Estimated by a model fitted to DFT

With ML-HSE06, we obtain for the La_Zr-V_Hf pair in HfZrO4 (Pc) (an ordered alloy) (remark: shallow levels aren't counted) a ε(+1/0) − E_V of 0.79 eV.
Calculations on Sc at a site normally held by Si next to F occupying one Si site in 4H-SiC with ML-predicted HSE06 (remark: shallow levels aren't counted) yield a transition level above valence band (-1/-2) of 2.56 eV.
Calculations on a complex of a C_O substitution and a Ga_Sn substitution in rutile SnO2 with surrogate HSE06 yield an equilibrium binding energy at mid-gap of 3.2 eV.
With ML-hybrid DFT (HSE06), we obtain for a Cl atom occupying an O lattice site paired with an interstitial vanadium atom in monoclinic gallia (remark: shallow levels aren't counted) a (2+/3+) charge transition level below the CBM of 1.41 eV.
Calculations on a nearest-neighbor pair of interstitial Co and a V_N vacancy in wurtzite AlN (P63mc) with estimated HSE06 yield a binding energy (attraction positive) for v_N(0) + Co_i(+1) → v_N–Co_i(+1) of 1.61 eV.
Calculations on the 1NN complex of the Li-on-Hf substitution with the Cd-on-Hf substitution in HfO2 (Pca21) with estimated HSE06 yield a pair binding energy (Cd_Hf(0) + Li_Hf(0) → Cd_Hf–Li_Hf(0)) of 1.19 eV.
With ML-predicted r2SCAN, we obtain for N_Si bound to a nearest-neighbour Si vacancy in charge state -2 in Si (diamond-cubic) an energy barrier for diffusion (excluding formation) of 2.5 eV.
Calculations on B on Ge's site next to interstitial Li in SiGe, ordered as zinc blende (the real alloy is random) with ML-HSE06 yield a binding energy for all-neutral constituents of 1.39 eV.
With surrogate HSE06, we obtain for substitutional Cd on the In sublattice next to K substituting for In in crystalline InGaZnO4, with Ga and Zn ordered in rows a complex binding energy, Cd_In(0) + K_In(+1) → Cd_In–K_In(+1) of 0.6 eV.
With ML-estimated HSE06, we obtain for the nearest-neighbour configuration of the F-on-As substitution and one Sn atom in place of a host B atom in zinc-blende BAs a binding energy when E_F lies at mid-gap of 1.75 eV.
With estimated HSE06, we obtain for Si on the O sublattice in the first coordination shell of Hf on the Zr sublattice in monoclinic ZrO2 a binding energy at E_F = the conduction band's bottom of 0.02 eV.
Calculations on a nearest-neighbor pair of Nb substituting for Sc and F on the O site in cubic Sc2O3 with estimated HSE06 (remark: shallow levels aren't counted) yield a position of the +2/+1 level above the VBM of 3.85 eV.
Calculations on substitutional F on the O site and Si at a site normally held by Be side by side in wurtzite BeO (P63mc) with estimated HSE06 (remark: shallow levels aren't counted) yield a +1/-1 level relative to the VBM of 7.02 eV.
With estimated HSE06, we obtain for Li in place of one Al atom paired with a vacant O site in alpha-Al2O3 (R-3c) a binding energy of the neutral pair of 7.49 eV.
With surrogate HSE06, we obtain for a complex of a Lu atom occupying a Ge site and Zn on the Ge site in alpha-quartz GeO2 (P3121) an energy released by the reaction Lu_Ge(0) + Zn_Ge(0) → Lu_Ge–Zn_Ge(0) of 1.63 eV.
Calculations on vacancy-assisted Ni on N sites (with V_N) in rock-salt TiN with surrogate r2SCAN yield a hopping barrier for long-range diffusion of 3.53 eV.